Surrogate-model predictions

According to ML-estimated r2SCAN+rVV10, P63/mmc Co(0001) on R-3m RbLuS2(10-11) (remark: this method failed a lab check: work of separation) has an interfacial work of separation of 0.95 J/m2.
According to ML-estimated r2SCAN+rVV10, TmIn3 (111)/Tb (10-10) has an interfacial work of separation of 2.28 J/m2.
According to ML-estimated r2SCAN+rVV10, cubic GeTe (111)/GeSb2Te4 (0001) has an interfacial work of separation of 0.49 J/m2.
According to ML-estimated r2SCAN+rVV10, NaCl (100)/Ca3Ti2O7 (100) has an interfacial work of separation of 0.96 J/m2.
According to ML-estimated r2SCAN+rVV10, SrMoO4 (001)/Cu3NbSe4 (100) has an interfacial work of separation of 0.62 J/m2.
At the ML-estimated r2SCAN+rVV10 level, SnO2 (100)/RbLuS2 (10-11) shows an interfacial work of separation of 0.49 J/m2.
According to ML-estimated r2SCAN+rVV10, Pd (110)/Fe3Al2Si4 (021) has an interfacial work of separation of 4.43 J/m2.
At the ML-estimated r2SCAN+rVV10 level, Cr2AlC (0001)/Rb2Se3 (110) (remark: this method failed a lab check: work of separation) shows an interfacial work of separation of 1.3 J/m2.
According to ML-estimated r2SCAN+rVV10, PtSi (011)/TaAs (001) has an interfacial work of separation of 3.76 J/m2.
According to ML-estimated r2SCAN+rVV10, PdGa (110)/AlP (110) (remark: this method failed a lab check: work of separation) has an interfacial work of separation of 1.58 J/m2.
According to ML-estimated r2SCAN+rVV10, Nb2AlC (0001)/LaRu2 (110) has an interfacial work of separation of 4.54 J/m2.
At the ML-estimated r2SCAN+rVV10 level, NbP (001)/Cr (110) shows an interfacial work of separation of 3.82 J/m2.
According to ML-estimated r2SCAN+rVV10, CaS (100)/MgB9N (0001) has an interfacial work of separation of 0.62 J/m2.
According to ML-estimated r2SCAN+rVV10, Mo5Si3 (110)/Sm (0001) has an interfacial work of separation of 3.29 J/m2.
According to ML-estimated r2SCAN+rVV10, the rutile-structured TiO2 (110)/Hf (0001) interface (remark: this method failed a lab check: a work of adhesion's change between two substrates) has an interfacial work of separation of 3.16 J/m2.
According to ML-estimated r2SCAN+rVV10, HfW2 (111)/NdHg (110) has an interfacial work of separation of 3.31 J/m2.
According to ML-estimated r2SCAN+rVV10, MoSi2 (101)/GaP (110) (remark: this method failed a lab check: work of separation) has an interfacial work of separation of 1.78 J/m2.
At the ML-estimated r2SCAN+rVV10 level, TiSi (210)/Rh (100) shows an interfacial work of separation of 4.83 J/m2.
According to ML-estimated r2SCAN+rVV10, VNi3 (001)/Sr3GeO (010) (remark: this method failed a lab check: work of separation) has an interfacial work of separation of 1.78 J/m2.
According to ML-estimated r2SCAN+rVV10, Hf5Si3 (10-10)/Si (100) (remark: this method failed a lab check: work of separation) has an interfacial work of separation of 3.3 J/m2.
According to ML-estimated r2SCAN+rVV10, Sc5Ge3 (10-10)/Ac (110) has an interfacial work of separation of 1.74 J/m2.
According to ML-estimated r2SCAN+rVV10, I41/amd Mo2N(001) on Ima2 Sr2In2O5(100) (remark: this method failed a lab check: work of separation) has an interfacial work of separation of 2.33 J/m2.
At the ML-estimated r2SCAN+rVV10 level, P63/mmc Ta2AlC(0001) on C2/m As2Te3(001) (remark: this method failed a lab check: work of separation) shows an interfacial work of separation of 3.04 J/m2.
According to ML-estimated r2SCAN+rVV10, LaCuO3 (10-14)/ScGe2 (021) has an interfacial work of separation of 2.89 J/m2.